Within ML-r²SCAN, ScGaWO6 [No. 58] (remark: without LO-TO splitting) is found to have a highest phonon wavenumber at q = 0 (without LO–TO splitting) of 872 cm-1.

LiCu2SbTe4 [No. 121] was studied in ML-r²SCAN (remark: without LO-TO splitting), where its highest phonon wavenumber at q = 0 (without LO–TO splitting) equals 287 cm-1.